Estimated by a model fitted to DFT

We ran estimated r2SCAN on C-vacancy-assisted migration of C-site Li in 3C-SiC (q=+1) and found that its migration barrier is 4.69 eV.
We ran ML-HSE06 on the Mn–F complex (Mn$_{\mathrm{i}}$–F$_{\mathrm{O}}$) in ferroelectric orthorhombic HfO$_{2}$ and found that its binding energy (positive if they attract) (F_O(+1) + Mn_i(-1) → F_O–Mn_i(0)) is 0.46 eV.
We ran estimated HSE06 on the K–Re complex (K$_{\mathrm{i}}$–Re$_{\mathrm{Zr}}$) in m-ZrO$_{2}$ and found that its binding energy (positive if they attract) (Re_Zr(+2) + K_i(+1) → Re_Zr–K_i(+3)) is -0.15 eV.
When the Mg–In complex (Mg$_{\mathrm{Ge}}$–In$_{\mathrm{Ge}}$) in α-quartz GeO$_{2}$ in P3$_{1}$21 is calculated with ML-HSE06 (remark: shallow levels aren't counted), the transition level above valence band (-1/-2) is 3.55 eV.